We used a machine-learned model to estimate what the named method would give for every value below; these are not calculations or measurements. Some random noise has been added.

If you need the interfacial segregation energy for the Cl_i defect at the Ta<sub>2</sub>AlC/Si(001) interface (remark: an idealized interface), surrogate r²SCAN gives -3.0 eV.
Q: What is the surrogate HSE06 E$_b$ for neutral pair from neutral constituents (> 0 is attractive) for the vacancy-Mo pair (Vac$_\text{Ga}$–Mo$_\text{Ga}$) in alpha-gallium mononitride? A: about 2.7 eV.
For the interfacial segregation energy of a substitutional In atom at the interface of Pt on Ge(111) (remark: an idealized interface), surrogate r²SCAN yields -0.69 eV.
Note that the surrogate r2SCAN+rVV10 separation energy per unit area (after relaxation, impurity kept on the side that minimizes the energy) for YF<sub>3</sub>(001) (β-YF3 type) covered first with F at 0.62 monolayer coverage and then with Sn(100) (remark: this method failed a lab check: a work of adhesion's change between two substrates) is 1.2 J/m2.
Surrogate r2SCAN+rVV10 | a layer of Ag(111) on a substrate of ZrO<sub>2</sub>(001) (tetragonal zirconia structure) with S at a dose of 1.4e15 cm^-2 sandwiched between them (remark: this method failed a lab check: a work of adhesion's change between two substrates) | relaxed adhesion energy (work per area to split the interface, minimized over which surface keeps the impurity) | 0.44 J/m2
The entry for In(101) on Mo-terminated Mo<sub>2</sub>B(001) (CuAl2 type) with 2/3 ML of B where the two meet (remark: this method has passed no lab check, and failed one on pairs that react) records the surrogate r2SCAN+rVV10 interfacial work of separation (both surfaces relaxed, impurity retained by the one that binds it more strongly) as 2.01 J/m2.
With the surrogate r²SCAN functional, the film-substrate work of separation (including relaxation, with the impurity remaining on the surface where it is more stable) for Pt(001) on PtCoO<sub>2</sub>(11-20) (delafossite type) with S at 0.82 monolayer coverage trapped beneath the film (remark: not checked against measurements) works out to 1.3 J/m2.
This section concerns Zn substituting for Cd paired with interstitial Nb (Zn(Cd)–Nb(i)) in cadmium telluride CdTe, whose E_bind (neutral defects, > 0 is attractive) in surrogate HSE06 is 0.6 eV.
In the case of the Zr<sub>5</sub>Pb<sub>3</sub>/Si(001) interface with the H interstitial (remark: an idealized interface), the dopant segregation energy (positive if the dopant prefers the semiconductor interior to every interface site) from surrogate r²SCAN is -1.8 eV.
We consider Ag at an interstitial site attached to a vacancy with three Sn on neighbouring lattice sites in diamond cubic silicon (Fd-3m), for which the surrogate HSE06 capture energy (drop in energy on adding one neutral interstitial to the neutral cluster) is 2.91 eV.
For reference, the surrogate r²SCAN dopant segregation energy (best interface site relative to the semiconductor interior, negative if the interface is preferred) for Co at an interstitial site at the interface of Si(111) with an overlayer of CoSi<sub>2</sub> (remark: an idealized interface) is -2.1 eV.
For the interfacial work of separation (both surfaces relaxed, impurity retained by the one that binds it more strongly) of the Ru(0001)-on-IrSi(011) (MnP type) interface carrying an amount of N equivalent to 1/2 ML (remark: this method has passed no lab check, and failed one on pairs that react), surrogate r2SCAN+rVV10 yields 2.3 J/m2.
Note that the surrogate r²SCAN segregation energy per dopant atom for an interface between a-Sc<sub>0.8</sub>Y<sub>0.2</sub>O<sub>1.5</sub> and Si(001) containing an interstitial C atom (remark: an idealized interface; a learned potential made the glass) is -1.6 eV.
